Surrogate-model predictions for possibly hypothetical materials:

Formula & Symmetry & Theory & Static k value \\
\hline
CsPt2Te3 & R-3m & ML-r²SCAN & 13.1 \\
KNbOBr4 & I4mm & ML-r2SCAN and r2SCAN+rVV10 & 9.1 \\
FeGaTeO$_{6}$ & P$\bar{3}$1c & ML-r2SCAN+U and HSE06 & 16.3 \\
CrV2O4 & Fd-3m & ML-PBEsol+U & 13.2 \\
Ru$_{2}$(O$_{3}$)(SeO$_{4}$) & Pmn2$_{1}$ & ML-r2SCAN+U and HSE06 & 16.6 \\
Bi$_{2}$Te$_{2}$S & P2$_{1}$/m & ML-r2SCAN and r2SCAN+rVV10 & 95 \\
Mn$_{4}$RuO$_{4}$(TeO$_{3}$)Cl$_{2}$ & P$\bar{1}$ & ML-r2SCAN+U+rVV10 and HSE06 & 11.6 \\
CsGaSiSeO3 & Pna21 & ML-r²SCAN & 7.2 \\
Ca$_{8}$PtGe$_{15}$O$_{40}$ & Pm & ML-PBE0 & 13.7 \\
Cs3CaPb6Br19 & P21/m & ML-r2SCAN+rVV10 & 16.3 \\
NdHfSbO$_{6}$ & P$\bar{3}$1c & ML-r²SCAN & 15.5 \\
YAgO$_{2}$ & R$\bar{3}$m & ML-B3LYP & 9.8 \\
BeTiN2 & Pnma & ML-r²SCAN & 48.6 \\
β-cadmium(II) oxalate & - & ML-r²SCAN & 7.1 \\
TlDyN$_{2}$ & R$\bar{3}$m & ML-r2SCAN and r2SCAN+rVV10 & 43.6 \\
Zn4Te3S & Pmm2 & ML-r2SCAN and r2SCAN+rVV10 & 10.3 \\
Li$_{2}$TiMnH$_{6}$F$_{2}$ & P4$_{2}$/mnm & ML-r2SCAN0 & 10.6 \\
LiGeBO$_{3}$ & P6$_{3}$ & ML-HSE & 5.71 \\
Mg2TiTeO6 & P1 & ML-r2SCAN+U and HSE06 & 18.5 \\
LaAl(CO3)2 & C2 & ML-r²SCAN & 10.1 \\
C$_{16}$H$_{15}$N$_{3}$O$_{3}$S & R3m & ML-r²SCAN & 3.84 \\
Pr$_{2}$Zn$_{3}$Fe$_{6}$Si$_{2}$S$_{19}$ & I$\bar{4}$ & ML-r2SCAN and r2SCAN+rVV10 & 13.6 \\
TiSiTeO$_{6}$ & P$\bar{3}$1c & ML-r2SCAN+U and HSE06 & 46.7 \\
BaCa2MoO6 & R-3 & ML-r²SCAN & 24.1 \\